USc6C6 (space group P1) was studied in ML-HSE06, where its predicted band gap equals 0.68 eV.